Surrogate-model predictions

With ML-predicted HSE06, we obtain for Al on Si's site next to interstitial Co in 4H-SiC (remark: shallow levels aren't counted) a +1/0 level below the conduction band minimum of 1.94 eV. With surrogate HSE06, we obtain for a F atom occupying a Se site paired with a vacancy on the Zn site in zinc-blende ZnSe (remark: shallow levels aren't counted) an energy of the 0/-1 transition below the conduction band bottom of 2.05 eV. Calculations on Ba on Hf's site next to interstitial Co in m-HfO2 with ML-HSE06 (remark: shallow levels aren't counted) yield a +1/0 level below the conduction band minimum of 3.84 eV. With ML-HSE06, we obtain for the Re-on-Ge substitution adjacent to interstitial Li in germanium (remark: shallow levels aren't counted) a charge transition level (+1/0) below the conduction band minimum of 0.08 eV. Calculations on the Sn_Al-Mn_i pair in α-Al2O3 with surrogate HSE06 (remark: shallow levels aren't counted) yield a +1/0 level below the conduction band minimum of 2.93 eV. With ML-predicted HSE06, we obtain for Sb occupying one Al site and the Li_Al substitutional defect on neighbouring sites in wurtzite AlN (remark: shallow levels aren't counted) a 0/-2 transition level relative to the CBM (downward) of 1.05 eV. With estimated HSE06, we obtain for the Y_Sc-Zr_Sc pair in cubic Sc2O3 (Ia-3) (remark: shallow levels aren't counted) an energy of the +1/-1 transition below the conduction band bottom of 0.56 eV. Calculations on a complex of substitutional B on the Ga sublattice and Re substituting for Ga in α-GaN with ML-HSE06 (remark: shallow levels aren't counted) yield a +1/0 transition level relative to the CBM (downward) of 0.68 eV. With surrogate HSE06, we obtain for nitrogen replacing a carbon atom beside gallium at a carbon site in cubic diamond (C) (remark: shallow levels aren't counted) a charge transition level (-1/-2) below the conduction band minimum of 0.07 eV. Calculations on substitutional Hf on the Zr site adjacent to the Se-on-O substitution in monoclinic ZrO2 with ML-estimated HSE06 (remark: shallow levels aren't counted) yield a ε(+2/0) measured down from the conduction band edge of 3.51 eV. Calculations on the Cl_As-Si_As complex in zinc-blende GaAs with ML-estimated HSE06 (remark: shallow levels aren't counted) yield a +1/-1 level below the conduction band minimum of 0.14 eV. With estimated HSE06, we obtain for germanium replacing a cerium atom paired with zirconium in place of one cerium atom in ceria (CeO2) (remark: shallow levels aren't counted) a charge transition level (+1/0) below the conduction band minimum of 2.68 eV. With ML-estimated HSE06, we obtain for the Ca_Si-N_i pair in diamond cubic Si (Fd-3m) (remark: shallow levels aren't counted) a CBM-referenced depth of ε(+1/0) of 0.75 eV. With surrogate HSE06, we obtain for Cl on O's site next to Nb on Be's site in wurtzite BeO (P63mc) (remark: shallow levels aren't counted) a -2/-3 thermodynamic level below the CBM of 0.14 eV. Calculations on the In_Ga-V_In pair in InGaZnO4 (P2/m) (an ordered alloy) with surrogate HSE06 (remark: shallow levels aren't counted) yield a CBM-referenced depth of ε(+1/0) of 2.34 eV. With ML-predicted HSE06, we obtain for interstitial Cu next to interstitial Cu in α-quartz SiO2 (P3221) (remark: shallow levels aren't counted) an energy of the +2/0 transition below the conduction band bottom of 3.67 eV.